Machine-learning estimates, not calculations

Crystal  Functional  Remark  Ideal work of separation [J m⁻²]
PrH<sub>2</sub>(111) on a Nb<sub>5</sub>Se<sub>4</sub>(100) substrate  surrogate r2SCAN+rVV10  -  0.91
Al(111) on a PtSn<sub>2</sub>(111) substrate  surrogate r2SCAN+rVV10  -  1.3
PtGeSe(010) on a FeSe<sub>2</sub>(101) substrate  surrogate r2SCAN+rVV10  -  1.13
BeF<sub>2</sub>(10-11) on a ThO<sub>2</sub>(110) substrate  surrogate r2SCAN+rVV10  -  0.96
Im-3m Nb(111) on I-42d MgGeP2(110)  surrogate r2SCAN+rVV10  this method failed a lab check: work of separation  3.64
F-43m BeSe(110) on Pnma CaH2(100)  surrogate r2SCAN+rVV10  -  1.03
NdTe(100) on an AgGaTe<sub>2</sub>(110) substrate  surrogate r2SCAN+rVV10  this method failed a lab check: work of separation  0.8
Nb<sub>3</sub>B<sub>4</sub>(001) on an InGaAs<sub>2</sub>(100) [zincblende (110)] substrate  surrogate r2SCAN+rVV10  this method failed a lab check: work of separation  2.63
SrV<sub>2</sub>O<sub>6</sub>(001) on a cubic CdSe(110) substrate  surrogate r2SCAN+rVV10  -  0.28
tetragonal MoO<sub>2</sub>(101) on a SiSe<sub>2</sub>(100) substrate  surrogate r2SCAN+rVV10  this method failed a lab check: work of separation  0.44
CuBr(110) on a KMgF<sub>3</sub>(110) substrate  surrogate r2SCAN+rVV10  -  0.38
Pd<sub>20</sub>Te<sub>7</sub>(01-12) on an Ir(100) substrate  surrogate r2SCAN+rVV10  -  3.51
V<sub>2</sub>MoO<sub>8</sub>(010) on a RbHoS<sub>2</sub>(0001) substrate  surrogate r2SCAN+rVV10  -  0.49
TiH<sub>2</sub>(112) on a BaO(100) substrate  surrogate r2SCAN+rVV10  this method failed a lab check: work of separation  1.44
Pm-3n Cr3Si(110) on Im-3 IrSb3(110)  surrogate r2SCAN+rVV10  this method failed a lab check: work of separation  4.1
Pt(100) on a SrZnF<sub>4</sub>(001) substrate  surrogate r2SCAN+rVV10  this method failed a lab check: work of separation  0.55
Ta<sub>2</sub>Ni(211) on a Mn<sub>2</sub>Au(110) substrate  surrogate r2SCAN+rVV10  -  3.71
MgO(100) on an YPtSb(100) substrate  surrogate r2SCAN+rVV10  -  0.68
ZrPtGe(101) on a Ca(100) substrate  surrogate r2SCAN+rVV10  -  2.35
Fd-3m NdMg2(100) on Fm-3m RbH(110)  surrogate r2SCAN+rVV10  this method failed a lab check: work of separation  0.87
Rb<sub>2</sub>SnCl<sub>6</sub>(100) on a CsBr(110) substrate  surrogate r2SCAN+rVV10  -  0.19
Hf<sub>5</sub>Ge<sub>3</sub>(10-10) on a FePt(100) substrate  surrogate r2SCAN+rVV10  -  4.34
Ta<sub>4</sub>N<sub>5</sub>(001) on a MgAg(100) substrate  surrogate r2SCAN+rVV10  -  1.74
tetragonal YSi<sub>2</sub>(001) on a Nb<sub>4</sub>AlC<sub>3</sub>(0001) substrate  surrogate r2SCAN+rVV10  -  4.05